Surrogate-model predictions

{"compound": "ThRh3(100) (Pm-3m) on a KDyS2(0001) (R-3m) substrate", "method": "estimated r2SCAN+rVV10", "remark": "this method failed a lab check: work of separation", "interfacial work of separation [J/m2]": 0.45}
{"compound": "NbN(10-10) (P-6m2) on a Ga(100) (Cmce) substrate", "method": "estimated r2SCAN+rVV10", "interfacial work of separation [J/m2]": 1.18}